# Surrogate-model predictions for real and hypothetical materials (not calculations)

Calculations on a Re3Mn gate electrode on HfO2 with ML-r2SCAN (remark: a learned potential made the glass) yield a work of separation W_sep without relaxation of 2.8 J/m².
Calculations on tetragonal HfZr3Ta8Al9Zn3 (P4/mmm, No. 123) with ML-r2SCAN yield a B0 of 146 GPa.
Calculations on CuSc3O6 (P-31m) with ML-r2SCAN yield an electron effective mass m* of 6 m_0.
With ML-r2SCAN+U, we obtain for cubic Ra2CeUO6 (Fm-3m, No. 225) an estimated bandgap of 1.1 eV.